Surrogate-model predictions

β-Ga2O3, La on Ga's site next to Mo on Ga's site
functional: ML-predicted HSE06
binding energy (positive if they attract) (between neutral defects): 0.09 eV

4H-SiC (space group P63mc), Nb substituting for Si next to Te substituting for C
functional: surrogate HSE06
fixed-charge binding energy (q = +2): 0.85 eV

ferroelectric orthorhombic HfO2, Lu on Hf's site next to Se on O's site
functional: surrogate HSE06
fixed-charge binding energy (q = +1): 0.61 eV

wurtzite GaN, Sc substituting for Ga immediately neighbouring one Ni atom in an interstitial position
functional: ML-predicted HSE06
energy lowering upon pairing, Sc_Ga(0) + Ni_i(+1) → Sc_Ga–Ni_i(+1): 0.25 eV

rhombohedral LaAlO3, one Sr atom in place of a host La atom immediately neighbouring substitutional Cl on the O site
functional: ML-HSE06
charge-neutral pair binding energy: 5.42 eV

wurtzite AlN, interstitial H atom directly beside the Sn_Al substitutional defect
functional: ML-estimated HSE06
energy lowering upon pairing, Sn_Al(-1) + H_i(-1) → Sn_Al–H_i(-2): -0.09 eV

diamond cubic Si (space group Fd-3m), interstitial Li atom next to F at an interstitial site
functional: ML-HSE06
binding energy with pair and constituents neutral: 1.57 eV

rock-salt MgO, Sn at a site normally held by Mg directly beside substitutional Sr on the Mg site
functional: ML-predicted HSE06
complex binding energy for total charge 0: 0.14 eV